Predictions of a model fitted to DFT for known or invented materials (not simulated directly).

* Zn0.1875Cd0.8125Se/Zn0.625Cd0.375Se on AlAs(001): ML-HSE06 with spin–orbit coupling (remark: this method failed a lab check) electron barrier from the first layer into the second 0.4 eV
* Na-Pt-Ga compound Na2PtGa (space group F-43m): ML-DFT-r2SCAN phonon-limited resistivity at 300 K 16 μΩ cm
* (111) lanthanum platinum bismuthide surface (space group Cmcm): ML-DFT-r2SCAN work function 3.5 eV
* V(100) on a BaO2(001) substrate: ML-r²SCAN+rVV10 (remark: this method failed a lab check) work of separation 6.4 J/m²
* Be9Ge3C3O7 (space group P1): ML-DFT-r2SCAN bulk modulus 173 GPa
* Ac2YCsSb2Te2 (space group R-3m), T = 300 K: ML-r²SCAN+rVV10 isotopically pure lattice thermal conductivity 2.6 W/(m K)
* platinum selenide (PtSe) (space group P4_2/mmc), vacancy on the Pt sublattice: ML-DFT-HSE06 (remark: further charges may be stable) transition level above valence band (0/-1) 0.4 eV
* manganese iron sulfide (MnFe2S4) (space group I-4): ML-DFT-r2SCAN (remark: without LO-TO splitting) top optical phonon 356 cm-1
* crystalline AuRu gate on a-Al2O3: ML-DFT-r2SCAN (remark: a learned potential made the glass) unrelaxed work of separation 0.9 J/m²
* interface between Pt(111) and Na2O(111): ML-r²SCAN+rVV10 (remark: this method failed a lab check) work of separation 0.8 J/m²
* MgIn12Ga7 (space group R-3), (0001) surface: ML-DFT-r2SCAN work function 4.0 eV
* CaGd2Se4O12 (space group P-1), Sb substituting for O: ML-DFT-HSE06 (remark: further charges may be stable) transition level above valence band (0/-1) 3.2 eV
* Yb2WO6 (space group P2/c), Al on Yb's site: ML-r²SCAN with HSE06 band edges (remark: further charges may be stable) transition level above valence band (0/-1) 3.5 eV
* glassy silicon-antimony-sulfur (41 at.% Si, 9 at.% Sb and 50 at.% S): an ML model of a learned potential density 2.3 g/cm³
* amorphous Si91B9 oxynitride with 19% N: ML-DFT-r2SCAN (remark: a learned potential made the glass) static dielectric constant 4.4
* interface between HfGa2 and InP(100): ML-r²SCAN with HSE06 band edges (remark: this method failed a lab check) electron barrier 0.3 eV
* amorphous In42Si30Zn28 oxide: ML-r²SCAN+rVV10 (remark: a learned potential made the glass) formation energy -2.1 eV/atom
* lanthanum yttrium nitride (La4YN5) (space group I4): ML-DFT-HSE06 estimated band gap 1.0 eV
* yttrium magnesium fluoride (Y2MgF8) (space group C2/m): ML-DFT-r2SCAN bulk modulus 95 GPa
* Ti-Co-Pd-Ru compound Ti2CoPd2Ru (space group P4/m), ruthenium–titanium anti-site defect pair, charge: 0: ML-DFT-r2SCAN energy to exchange two nearby atoms 0.6 eV
* ErCrGa3Fe2Ni9 (space group P4/mmm): ML-DFT-r2SCAN shear modulus 68 GPa
* V3Pt on Si(001): ML-r²SCAN with HSE06 band edges (remark: this method failed a lab check) electron barrier 0.5 eV
* (101) calcium tungstate surface (space group I4_1/amd): ML-r²SCAN+rVV10 surface energy 0.7 J/m2
* Cr-Cu compound Cr4Cu (space group I4/m), (110) surface: ML-DFT-r2SCAN surface energy 2.4 J/m2